ML-r²SCAN gives the neutral oxygen vacancy in SnNb8O21 (space group P2/c, No. 13) (O-rich) a formation energy of 4.63 eV. ML-r²SCAN+rVV10 gives the neutral cerium vacancy in CeMn2I5 (space group C2/m, No. 12) (Ce-rich) a formation energy of 4.74 eV. ML-r²SCAN gives a neutral Ti vacancy in TiGeTe (space group P4/nmm) (Ti-rich) a formation energy of 3.12 eV. ML-r²SCAN predicts that the neutral hafnium vacancy in Hf6Pd7Al16 (space group Fm-3m, No. 225) (Hf-rich) has a formation energy of 2.94 eV. ML-r²SCAN predicts that the neutral nitrogen vacancy in PON3H6 (space group P21/c, No. 14) (N-rich) has a formation energy of 2.92 eV. ML-r²SCAN gives the neutral copper vacancy in Cu3Au4V (space group I4/mmm, No. 139) (Cu-rich) a formation energy of 0.55 eV. ML-r²SCAN predicts that a neutral Au vacancy in Te3AuO6 (space group P2/m) (Au-rich) has a formation energy of 0.66 eV. ML-r²SCAN predicts that a neutral N vacancy in Mg12B3PtN4 (space group R3m) (N-rich) has a formation energy of 3.17 eV. ML-r²SCAN predicts that the neutral scandium vacancy in ScAu (space group Pbam, No. 55) (Sc-rich) has a formation energy of 2.24 eV. ML-r²SCAN predicts that the neutral copper vacancy in CuAlTeS (space group I212121, No. 24) (Cu-rich) has a formation energy of 0.17 eV. ML-r²SCAN predicts that the neutral tungsten vacancy in CaY6WO14 (space group P63cm, No. 185) (W-rich) has a formation energy of 14.46 eV. ML-r²SCAN predicts that the neutral aluminum vacancy in Fe9BeAl17 (space group I4mm, No. 107) (Al-rich) has a formation energy of 1.10 eV. ML-r²SCAN predicts that the neutral silicon vacancy in SiTi3O8 (space group P1, No. 1) (Si-rich) has a formation energy of 12.14 eV. ML-r²SCAN predicts that the neutral oxygen vacancy in Rb2RuO4 (space group Pnma, No. 62) (O-rich) has a formation energy of 2.13 eV. ML-r²SCAN predicts that the neutral nitrogen vacancy in YMgInN (space group Cmcm, No. 63) (N-rich) has a formation energy of 3.35 eV. ML-r²SCAN gives the neutral nitrogen vacancy in Ac2N2Se (space group C2/c, No. 15) (N-rich) a formation energy of 1.26 eV. ML-r²SCAN gives the neutral oxygen vacancy in CdNb4O8 (space group Cm, No. 8) (O-rich) a formation energy of 5.01 eV. ML-r²SCAN predicts that the neutral magnesium vacancy in Mg5Ga4Zn4 (space group I4/m, No. 87) (Mg-rich) has a formation energy of 0.80 eV. ML-r²SCAN predicts that a neutral O vacancy in CaSc4O7 (space group C2/c) (O-rich) has a formation energy of 6.68 eV. ML-r²SCAN+rVV10 predicts that the neutral germanium vacancy in Sc6Ge3Te14 (space group C2/m, No. 12) (Ge-rich) has a formation energy of 0.96 eV. ML-r²SCAN gives the neutral sulfur vacancy in Ca4P6N12S (space group I-43m, No. 217) (S-rich) a formation energy of 4.77 eV. ML-r²SCAN gives the neutral chromium vacancy in Ta2Cr2Te3 (space group C2/m, No. 12) (Cr-rich) a formation energy of 0.50 eV. ML-r²SCAN+rVV10 gives the neutral tin vacancy in Cu2ZrSn (space group P63/mmc, No. 194) (Sn-rich) a formation energy of 2.33 eV. ML-r²SCAN gives the neutral carbon vacancy in CuAl2C2O7F2 (space group Pnma, No. 62) (C-rich) a formation energy of 7.61 eV.